# Values estimated by a neural network for real and hypothetical materials

| Formula | Symmetry | Theory | Absorption of a small sphere in water (400 to 700 nm) [μm²/μm³] |
|---|---|---|---|
| ScCu₈In₃ | R3m, No. 160 | ML-r²SCAN | 14 |
| Pd₂MoIn | P4/mmm, No. 123 | ML-r²SCAN | 13 |
| As₈Pt₃Se₄S | R3̄m, No. 166 | ML-r²SCAN | 8.8 |
| Ni2GaGe3 | P-4m2 | ML-r²SCAN | 12 |
| Ti₆CrGa₂ | P6̄2m, No. 189 | ML-r²SCAN | 13 |
| Ga₂VC₂ | C2/m, No. 12 | ML-r²SCAN | 11 |
| Sc5AlSn3 | P63/mcm | ML-r²SCAN | 16 |
| LaAgAu₂Zn | I4̄m2, No. 119 | ML-r²SCAN | 28 |